ML estimates for known or invented materials

ML-HSE06 with spin–orbit coupling run on Hg0.6875Zn0.1875Cd0.125Te/Mg0.75Zn0.25Te heterostructure (substrate: CdSe0.5Te0.5(001)) (remark: this method failed a lab check) finished: hole barrier from the first layer into the second = 0.91 eV
ML-r²SCAN run on ScHf3Zn4 (P4/mmm) finished: energy of formation = -0.27 eV/atom
ML-r2SCAN+rVV10 run on amorphous S45As34Se21 (remark: a learned potential made the glass) finished: Young's modulus = 13.8 GPa
ML-r²SCAN run on PbHSe (C2/c) (remark: without LO-TO splitting) finished: top optical phonon = 2280 cm-1
ML-r2SCAN+rVV10 run on LaVTe2O8 (P21/c) finished: hole mass = 3.8 m_e
ML-r2SCAN on a learned potential's paths run on RhAcO3 (Pnma), Ac vacancy (V_Ac) diffusion, ion charge: 2, path: the easiest finished: migration barrier = 2.92 eV
ML-r2SCAN+rVV10 with HSE06 band edges run on Ir(111) on YF3(001) (β-YF3 structure) finished: electron barrier = 5.06 eV
ML-r²SCAN run on Sr4SiSe2 (P21/m), (21-1) surface finished: work function = 2.42 eV
ML-HSE06 run on TiYSrN3 (P4/nmm) finished: estimated band gap = 1.58 eV
ML-r2SCAN with HSE06 band edges run on boron arsenide (BAs) (F-43m), C substitutional on As (C_As) (remark: further charges may be stable) finished: transition level above valence band (0/-1) = 0.04 eV
ML-r2SCAN with HSE06 band edges run on indium phosphide (110)/ScPd3 interface (remark: this method failed a lab check) finished: electron barrier = 0.28 eV
ML-r²SCAN run on IrGa2O5 (Cm) (remark: without LO-TO splitting) finished: top optical phonon = 762 cm-1